Rough figures, taken from calculations and perturbed at random

Q: What does approximate HSE06 give for La_i, q = +3 in 4H-SiC?
A: The migration energy (within the (0 0 1) plane) is 2.46 eV.

Task: estimate the approximate r2SCAN result for the 0 state of the Sn_Zn-V_Zn pair in zinc-blende ZnSe.
Answer: migration barrier (in all three dimensions) 0.95 eV